A fitted model's guesses for real and hypothetical materials (not simulated directly):

MgRuMnO(PO4)2 in Pnma by ML-r2SCAN+U → predicted VBM–CBM gap 0.56 eV
Cu2P2O7 in Fdd2, copper vacancy hopping, ion charge: 2, path: the easiest by ML-r2SCAN on a learned potential's paths → Em 1.24 eV
MgZnGeO4 in Fmm2 by ML-r²SCAN (remark: without LO-TO splitting) → highest Γ-point phonon frequency 771 cm^-1
Tl2Se2O5 in P1 by ML-r²SCAN → bulk modulus K 19.1 GPa
Fm-3m CaSe(100) on I41/a SrMoO4(001) by ML-r2SCAN+rVV10 with HSE06 band edges → hole barrier from CaSe into SrMoO4 3.40 eV
SrTa2Se6 in P-31m by ML-r2SCAN+rVV10 → hole effective mass mp* 0.61 m_0
La2Au4ZnBi in P-3m1 by ML-r²SCAN → predicted VBM–CBM gap 0.00 eV
Cu2ScGaO4 in P-3m1, evaluated at temperature T = 300 K by ML-r²SCAN → lattice thermal conductivity κl in the absence of isotopic disorder 17.3 W/(m·K)